Surrogate-model predictions

estimated r2SCAN+rVV10 run on P63/mmc CaIn2P2(10-12) on Fm-3m Na2Se(111) finished: work of separation per unit area = 0.47 J m-2
estimated r2SCAN+rVV10 run on copper(111)/tellurium(10-10) stack (remark: this method failed a lab check: work of separation) finished: work of separation per unit area = 1.46 J m-2